Calculated results with some random noise added

approximate HSE06 gives C on O's site next to F on O's site in polar orthorhombic HfO2 a charge-conserving binding energy for C_O(-2) + F_O(-1) → C_O–F_O(-3) of -0.09 eV.